Co2Si3 (space group P-3m1) by ML-r²SCAN -> colour CIELAB (L*) 72.2
LaBi2SbIrPt (space group P3m1, #156) by ML-r²SCAN+rVV10 -> colour CIELAB (L*) 76.9
HfWCo4 (space group C2221, #20) by ML-r²SCAN -> colour CIELAB (L*) 81.3
LaMgIr (space group Pnma, #62) by ML-r²SCAN -> colour CIELAB (L*) 77.3